A fitted model's guesses.

Formula  Method  Remark  Interface separation energy [J/m2]
P6/mmm ZrB2(11-20) on Fm-3m ScAs(100)  ML-r2SCAN+rVV10  this method failed a lab check  2.2